Surrogate-model predictions

bcc Nb (110) on rhombohedral LaCuO2 (01-12) by surrogate r2SCAN+rVV10 (remark: this method failed a lab check: work of separation) -> work of separation 2.23 J/m²
cubic SrTl (110) on cubic MgTe2 (110) by surrogate r2SCAN+rVV10 (remark: this method failed a lab check: work of separation) -> work of separation 1.64 J/m²
trigonal CaI2 (0001) on cubic BaF2 (111) by surrogate r2SCAN+rVV10 -> work of separation 0.25 J/m²
orthorhombic Y3Ge5 (010) on perovskite LaRhO3 (110) by surrogate r2SCAN+rVV10 (remark: this method failed a lab check: work of separation) -> work of separation 3.02 J/m²
tetragonal FeNi (001) on CsCl-type TbZn (110) by surrogate r2SCAN+rVV10 -> work of separation 3.18 J/m²
hexagonal NiSb (10-10) on tetragonal Pd4S (100) by surrogate r2SCAN+rVV10 -> work of separation 2.81 J/m²
Fd-3m TiW(100) [bcc (100)] on Pm-3m VIr3(111) by surrogate r2SCAN+rVV10 -> work of separation 4.97 J/m²
R-3m RbLuS2(0001) on I4/mmm Ba2ZnN2(110) by surrogate r2SCAN+rVV10 -> work of separation 0.19 J/m²
P6/mmm VB2(10-12) on Pm-3m Ni3Si(111) by surrogate r2SCAN+rVV10 -> work of separation 4.18 J/m²
fcc Cu (110) on orthorhombic CuTe (001) by surrogate r2SCAN+rVV10 -> work of separation 1.17 J/m²
hexagonal VB2 (10-12) on cubic LaMg2 (111) by surrogate r2SCAN+rVV10 -> work of separation 3.17 J/m²
cubic LaPd3 (111) on rock-salt ThP (100) by surrogate r2SCAN+rVV10 -> work of separation 1.82 J/m²